Surrogate-model predictions

crystal  method  remark  work of separation [J/m²]
monoclinic Hf₂Te(001) grown on tetragonal Cr₅B₃(001)  ML-estimated r2SCAN+rVV10  -  2.68
MAX-phase V₂GaC(101̄0) grown on cubic lanthanum monoselenide (100)  ML-estimated r2SCAN+rVV10  -  1.31
orthorhombic calcium sulfate (001) grown on trigonal lanthanum oxysulfide (0001)  ML-estimated r2SCAN+rVV10  -  0.54
rhombohedral antimony triiodide (0001) grown on rhombohedral uranyl fluoride (0001)  ML-estimated r2SCAN+rVV10  -  0.2
orthorhombic tin monosulfide (100) grown on rhombohedral RbLaO₂(0001)  ML-estimated r2SCAN+rVV10  -  0.22
hexagonal ruthenium(0001) grown on rhombohedral magnesium cyanamide (011̄2)  ML-estimated r2SCAN+rVV10  this method failed a lab check: work of separation  0.89
P63/mmc Pt2B(0001) on Immm Li2PdO2(001)  ML-estimated r2SCAN+rVV10  this method failed a lab check: work of separation  0.97
cubic yttrium dihydride (110) grown on tetragonal Hf₃Si₂(100)  ML-estimated r2SCAN+rVV10  -  2.26
iridium(001)/lead tungstate (101) interface  ML-estimated r2SCAN+rVV10  this method failed a lab check: a work of adhesion's change between two substrates  0.94
Pm-3m LuMg(100) on I4/mcm Nb5Si3(100)  ML-estimated r2SCAN+rVV10  -  3.33
fcc rhodium(100) grown on cubic zirconium dodecaboride (100)  ML-estimated r2SCAN+rVV10  -  5.45
I4/mcm CuAl2(101) on R-3m Sb(0001)  ML-estimated r2SCAN+rVV10  -  0.84
R-3c LaCuO3(11-20) on Pnma Pd3B(001)  ML-estimated r2SCAN+rVV10  -  2.49
tetragonal copper dialuminide (101) grown on cubic potassium bromide (100)  ML-estimated r2SCAN+rVV10  this method failed a lab check: work of separation  0.3
Pnma Ca2SiO4(100) on P41212 SiO2(100)  ML-estimated r2SCAN+rVV10  -  3.08
trigonal Ti₃O(101̄1) grown on tetragonal diiron boride (001)  ML-estimated r2SCAN+rVV10  -  4.58
hexagonal tantalum diboride (101̄1) grown on rhombohedral strontium nitride iodide (101̄4)  ML-estimated r2SCAN+rVV10  this method failed a lab check: work of separation  0.86
tetragonal tantalum phosphide (101) grown on monoclinic zinc pyrovanadate (111)  ML-estimated r2SCAN+rVV10  this method failed a lab check: work of separation  1.8
cubic SrMg(100) grown on cubic scandium fluoride (100)  ML-estimated r2SCAN+rVV10  this method failed a lab check: work of separation  1.03
P21/c MoO2(10-1) on P63/mmc Tc(0001)  ML-estimated r2SCAN+rVV10  -  3.31
Pnnm FeP2(010) on R-3m B6O(01-12)  ML-estimated r2SCAN+rVV10  -  3.67
L12 trinickel silicide (110) grown on cubic ScPt₃(111)  ML-estimated r2SCAN+rVV10  -  4.11
P4/mmm MnGa(001) on P4132 Mo3Al2C(100)  ML-estimated r2SCAN+rVV10  -  3.97
Pm-3m ZrIr3(111) on R-3m Y2C(0001)  ML-estimated r2SCAN+rVV10  -  3.62